Estimates, from a fitted model

Columns: ML-estimated shear modulus [gigapascals]; ML-estimated enthalpy of formation [eV per atom]; ML-estimated thermal conductivity [W/m·K]; ML-estimated bulk modulus [gigapascals]
Ge0.03Si0.97C1.017B0.015: 180, -0.32, 123, 210
Mn0.976Al0.011Ca0.003Co0.001CO3: 48.0, -1.86, 4.11, 110
SSiTi2: 87, -1.12, 22.1, 140
Ga2Co: 70, -0.26, 34.8, 130
BaCsF3: 16.1, -3.64, 1.55, 37
F4LiSm: 33.3, -4.05, 4.11, 77
CoScSe: 59, -1.05, 6.0, 110
In5PtY: 35.5, -0.54, 42.7, 77
Ba0.92Ni4Sn3.85Sb8.15: 43.0, -0.32, 14.3, 79